{"formula": "cubic CaPd2Sc", "sg": "Fm-3m, #225", "xc": "ML-DFT-r2SCAN", "intraband plasma frequency [eV]": 5.97}
{"formula": "monoclinic Al10In5Li3Sr6", "sg": "P2/m, #10", "xc": "ML-DFT-r2SCAN", "intraband plasma frequency [eV]": 2.91}